Rough figures, taken from calculations and perturbed at random.

As for Al on Hf's site in HfZrO4 (Pc, an ordered alloy) (remark: the host may rearrange around Al_Hf(+1)), the trap depth Ec − Et (1+/0) with approximate HSE comes out at about 5.27 eV.
Density functional theory with approximate r²SCAN+rVV10 with HSE06 band edges puts the band offset VBM(HfNI) − VBM(BiOI) for a BiOI/HfNI van der Waals heterostructure (remark: unreliable, as it has next to no gap; this method failed a lab check: barrier for holes) at 1.64 eV.
We consider tetragonal W5Si3(110) on a rhombohedral PtCoO2(0001) substrate, for which the approximate r²SCAN+rVV10 work of separation is about 6.7 J/m^2.
The trap level Et − Ev (3−/4−) obtained with approximate PBE0 for the C-N pair (CAl–NO) in alpha-Al2O3 (R-3c, #167) (remark: C_Al–N_O(-4) has rearranged away from the named sites; C_Al–N_O(-4) may not be converged; the host may rearrange around C_Al–N_O(-4)) is about 7.53 eV.
Estimated binding energy of the complex for neutral pair from neutral constituents (> 0 is attractive) for the Au-Cr pair (Au_Si–Cr_i) in Si-I (approximate HSE): about 2.13 eV.
With approximate HSE, the change in the band discontinuities (Si0.5Ge0.5 minus silicon) for Pb substituting for Ge or Si at the Si0.5Ge0.5/Si(111) heterointerface (1.95×10¹⁴ per cm²) (remark: the alloy is an ordered stand-in) is about 0.00 eV.
Property: binding energy of the complex for EF at midgap (> 0 is attractive); system: the S-Cl pair (S_Si–Cl_i) in Si-I; approximate HSE value: about 1.70 eV.
The value we adopt for the approximate HSE metastable trap level Et − Ev (1+/0) of the vacancy-H pair (V_In–H_i) in InGaZnO4 (P2/m, #10, an ordered alloy) (remark: the host may rearrange around v_In–H_i(+1); the host may rearrange around v_In–H_i(0)) is 1.13 eV.
Within the approximate HSE approximation, the metastable trap depth Ec − Et (1+/0) for the N-Sr pair (NO–SrZr) in monoclinic ZrO2 (P21/c, #14) (remark: N_O–Sr_Zr(0) has rearranged away from the named sites; the host may rearrange around N_O–Sr_Zr(0)) takes the value 3.0 eV.
Using approximate HSE, we find that the metastable trap depth Ec − Et (0/1−) for a Na interstitial defect (Na_i) in α-quartz SiO2 (remark: the host may rearrange around Na_i(-1)) is about 2.29 eV.
With approximate HSE, the energy barrier for migration along [0 1 0] for V_O-mediated C_O diffusion in Al2O3 (C2/m, #12, θ-phase, 2- charge state) (remark: At the highest saddle the closed shell isn't the lowest electronic state) is 4.06 eV.
The upper-bound migration barrier for 3D percolation that approximate r²SCAN assigns to diffusion of interstitial C in HfSiO4 (I41/amd, #141, zircon-type, 4+ charge state) is 2.62 eV.
This section concerns the Mg-Si pair (MgAl–SiAl) in rhombohedral perovskite LaAlO3, whose binding energy of the complex for Mg_Al^1- + Si_Al^1+ → (Mg_Al-Si_Al)^0 (> 0 is attractive) in approximate r²SCAN is about 0.16 eV.
Evaluating the grain boundary segregation energy per defect for a Σ27(115) grain boundary in Cu with O for its roomy atom, in a 3-fold cell with approximate r²SCAN gives about 0.1 eV.
If you need the binding energy of the complex for Mg_Si^0 + Cu_i^1+ → (Mg_Si-Cu_i)^1+ (> 0 is attractive) for the Mg-Cu pair (Mg_Si–Cu_i) in alpha-quartz SiO2 (remark: Mg_Si–Cu_i(+1) can rearrange into a lower defect; Mg_Si–Cu_i can rearrange into a lower defect; the host may rearrange around Mg_Si(0)), approximate PBE0 gives about 2.80 eV.
